At the ML-r2SCAN level, Sr2CdIrO6 in I4/m, No. 87 shows a distance to the next valence band of its spin of 0.16 eV.
According to ML-r2SCAN+U, Sr6NiTe2O12 in C2/m, No. 12 has a distance to the next valence band of its spin of 0.50 eV.
At the ML-r2SCAN+U level, Mg6MnV4FeO12 in Cc, No. 9 shows a distance to the next valence band of its spin of 0.01 eV.
At the ML-r2SCAN+U level, Ba2CuNbO6 in Fm-3m shows a distance to the next valence band of its spin of 0.00 eV.
At the ML-r2SCAN+U level, V2MoO5 in P-1 shows a distance to the next valence band of its spin of 0.05 eV.
According to ML-r2SCAN, Ba3NiPtO6 in C2/c, No. 15 has a distance to the next valence band of its spin of 0.01 eV.
At the ML-r2SCAN+U level, Ba3FeCo3MoO12 in P2/m shows a distance to the next valence band of its spin of 0.02 eV.
At the ML-r2SCAN+rVV10 level, CaNpO2(BiO3)2 in C2/m, No. 12 shows a distance to the next valence band of its spin of 0.24 eV.
At the ML-r2SCAN+U level, Co3OF5 in I422, No. 97 shows a distance to the next valence band of its spin of 0.01 eV.
At the ML-r2SCAN+U level, VMn3Sn2(PO4)6 in P1, No. 1 shows a distance to the next valence band of its spin of 0.13 eV.
At the ML-r2SCAN+U level, MnNi3PoBO10 in C2, No. 5 shows a distance to the next valence band of its spin of 0.14 eV.
At the ML-r2SCAN+rVV10 level, La6IrBr10 in P-1 shows a distance to the next valence band of its spin of 0.20 eV.
According to ML-r2SCAN, CuSc2O4 in P21/c, No. 14 has a distance to the next valence band of its spin of 0.00 eV.
According to ML-r2SCAN+rVV10, Ba4Gd2Zn3S10 in Cmc21, No. 36 has a distance to the next valence band of its spin of 0.01 eV.
According to ML-r2SCAN+U, FeAu2LaO6 in C2/c, No. 15 has a distance to the next valence band of its spin of 0.01 eV.
At the ML-r2SCAN+rVV10 level, Cs2CoNi2Se4 in Fmmm, No. 69 shows a distance to the next valence band of its spin of 0.10 eV.